Estimates, from a fitted model

# ML-estimated work function [electron-volts]; ML-estimated shear modulus [GPa]; ML-estimated enthalpy of formation from the elements [eV/atom]; ML-estimated room-temperature thermal conductivity [W/(m K)]; ML-estimated indentation hardness [HV]
titanium germanide (Ti2Ge): 3.82 84 -0.65 19.0 1100
Be-Ni compound BeNi3: 4.90 81 -0.24 72 360
Ba-Al compound BaAl6: 3.23 36.5 -0.20 24.8 390
CoSb2S6 [P-62m, hexagonal]: 5.09 21.9 -0.29 2.67 220
potassium iron arsenide (KFeAs): 2.15 20.4 -0.40 4.98 270
B2Os3Pd8: 4.89 78 -0.09 23.8 619
Mg1.6In0.4B25: 4.35 178 -0.12 23.3 3500
Nb2SiSe4: 4.58 40.6 -0.9 1.97 430
Ge0.02Sn0.98: 4.40 19.4 -0.03 37.6 110
TlBi0.59Sb0.41Te2 [R-3m]: 4.74 19.7 -0.25 0.77 55
Pt0.75Pr0.25H5.86 [Pm-3m]: 4.71 12.6 -0.07 2.05 170
CH6NPdBr3: 4.98 5.9 -0.40 1.32 120
calcium telluride (CaTe2): 4.09 22.0 -1.2 1.66 200
Pr-Nd-Ga compound Pr0.25Nd0.75Ga5.87: 4.02 37.7 -0.38 17.7 370
manganese magnesium carbide (Mn1.3Mg0.7C0.92): 3.57 70 -0.13 9.2 735
GePt2: 5.10 54 -0.39 67 420